Surrogate-model predictions for possibly hypothetical materials

Calculations on the HfO2/PtTc interface, with 7 O/nm² at the interface with ML-r²SCAN (remark: a learned potential made the glass) yield a unrelaxed work of separation of 2.57 J/m².
Calculations on the HfSiO4/Os3Pt interface, with 7 O/nm² at the interface with ML-r²SCAN (remark: a learned potential made the glass) yield a unrelaxed work of separation of 0.93 J/m².
With ML-r²SCAN, we obtain for the Al2O3/largely disordered Tc3Zr interface (remark: a learned potential made the glass) a unrelaxed work of separation of 3.34 J/m².
With ML-r²SCAN, we obtain for crystalline Nb3Hf on amorphous Al2O3 (remark: a learned potential made the glass) a unrelaxed work of separation of 3.33 J/m².
With ML-r²SCAN, we obtain for the ZrO2/NiRh interface (remark: a learned potential made the glass) a unrelaxed work of separation of 1.92 J/m².
Calculations on Co3Mo on amorphous Al2O3 with 4.5 O/nm² between them with ML-r²SCAN (remark: a learned potential made the glass) yield a unrelaxed work of separation of 2.04 J/m².
Calculations on the ZrO2/Mo3Si interface with ML-r²SCAN (remark: a learned potential made the glass) yield a unrelaxed work of separation of 2.32 J/m².
Calculations on Pt3Si on amorphous Al2O3 with ML-r²SCAN (remark: a learned potential made the glass) yield a unrelaxed work of separation of 1.22 J/m².
With ML-r²SCAN, we obtain for the ZrO2/AuCo interface, with 7 O/nm² at the interface (remark: a learned potential made the glass) a unrelaxed work of separation of 2.56 J/m².
Calculations on the HfO2/Mg3Ti interface with ML-r²SCAN (remark: a learned potential made the glass) yield a unrelaxed work of separation of 2.04 J/m².
Calculations on the ZrO2/crystalline MoHf interface with ML-r²SCAN (remark: a learned potential made the glass) yield a unrelaxed work of separation of 4.14 J/m².
Calculations on the HfO2/La3Ni interface, with 2 O/nm² at the interface with ML-r²SCAN (remark: a learned potential made the glass) yield a unrelaxed work of separation of 3.46 J/m².
Calculations on the ZrO2/crystalline Hf3AuN4 interface with ML-r²SCAN (remark: a learned potential made the glass) yield a unrelaxed work of separation of 2.36 J/m².
With ML-r²SCAN, we obtain for the Al2O3/Pd3Zr interface (remark: a learned potential made the glass) a unrelaxed work of separation of 1.59 J/m².
Calculations on the HfO2/Sb3Ru interface with ML-r²SCAN (remark: a learned potential made the glass) yield a unrelaxed work of separation of 0.21 J/m².
With ML-r²SCAN, we obtain for the ZrO2/crystalline TiAlN2 interface, with 2 O/nm² at the interface (remark: a learned potential made the glass) a unrelaxed work of separation of 4.24 J/m².
With ML-r²SCAN, we obtain for the HfO2/largely disordered Tl interface, with 2 O/nm² at the interface (remark: a learned potential made the glass) a unrelaxed work of separation of 1.64 J/m².
With ML-r²SCAN, we obtain for the HfSiO4/largely disordered Cd3La interface, with 7 O/nm² at the interface (remark: a learned potential made the glass) a unrelaxed work of separation of 2.51 J/m².
Calculations on CoV on amorphous HfO2 with ML-r²SCAN (remark: a learned potential made the glass) yield a unrelaxed work of separation of 2.87 J/m².
With ML-r²SCAN, we obtain for the ZrO2/Co3Fe interface, with 2 O/nm² at the interface (remark: a learned potential made the glass) a unrelaxed work of separation of 2.41 J/m².
With ML-r²SCAN, we obtain for the ZrO2/crystalline Mo3Zn interface (remark: a learned potential made the glass) a unrelaxed work of separation of 2.39 J/m².
With ML-r²SCAN, we obtain for the SiO2/Zr3Ta interface (remark: a learned potential made the glass) a unrelaxed work of separation of 3.16 J/m².
Calculations on crystalline Tl3YN4 on amorphous HfO2 with ML-r²SCAN (remark: a learned potential made the glass) yield a unrelaxed work of separation of 1.70 J/m².
With ML-r²SCAN, we obtain for the ZrO2/V3Ta interface (remark: a learned potential made the glass) a unrelaxed work of separation of 3.94 J/m².